None of the values below was calculated or measured; each is a machine-learned estimate of what the named method would yield. Some random noise has been added.

This section concerns the Mo(110)/N-ended ε-Fe2N-type Ta2N(11-21) stack with 1.4e15 H atoms per square centimetre between the layers (remark: not checked against measurements), whose film-substrate work of separation (including relaxation, with the impurity remaining on the surface where it is more stable) in estimated r2SCAN is about 1.9 J/m².
With the estimated r2SCAN functional, the interfacial work of separation (both surfaces relaxed, impurity retained by the one that binds it more strongly) for Cu2O(111) (cuprite structure) coated with Cu(111), with a sheet density of 1.2e15 Ti atoms per cm² at the boundary (remark: not checked against measurements) works out to 1.77 J/m2.
In the case of Zn(0001) on AlF3(11-20) (rhombohedral trifluoride structure) with 4.3e14 P atoms per square centimetre trapped beneath the film (remark: this method failed a lab check: a work of adhesion's change between two substrates), the relaxed film-substrate work of separation from estimated r2SCAN+rVV10 is about 0.3 J/m2.
With the estimated r2SCAN+rVV10 functional, the work of separation (relaxed separated slabs minus the joined interface, per unit area, with the impurity on its preferred side) for a layer of Nb(110) on a substrate of TiO2-ended BaTiO3(001) (cubic perovskite structure) with 9.5e14 Zr atoms per square centimetre sandwiched between them (remark: this method failed a lab check: a work of adhesion's change between two substrates) works out to 3.2 J/m².
Within the estimated r2SCAN+rVV10 approximation, the film-substrate work of separation (including relaxation, with the impurity remaining on the surface where it is more stable) for Al(111) on CrB-type TaB(101) with 11.9 atoms of Cl per square nanometre where the two meet (remark: this method has passed no lab check, and failed one on pairs that react) takes the value 1.3 J/m².
We report the estimated r2SCAN relaxed separation work (lower of the values for leaving the impurity on the film or on the substrate) for the Sb(0001)/MnP-type NiSi(111) stack with H at an areal density of 7.0 nm^-2 between the layers (remark: not checked against measurements) as about 0.3 J/m².
For the relaxed separation work for polar orthorhombic hafnia-type ZrO2(110) covered first with 12.8 atoms/nm² of F and then with W(110) (remark: this method failed a lab check: a work of adhesion's change between two substrates), the estimated r2SCAN+rVV10 value is about 1.4 J/m2.
For the work of separation (relaxed separated slabs minus the joined interface, per unit area, with the impurity on its preferred side) for a film of K(110) on TiC(110) (rock salt structure) with N at an areal density of 5.0 nm^-2 at the interface (remark: this method has passed no lab check, and failed one on pairs that react), the estimated r2SCAN+rVV10 value is about 1.2 J/m2.
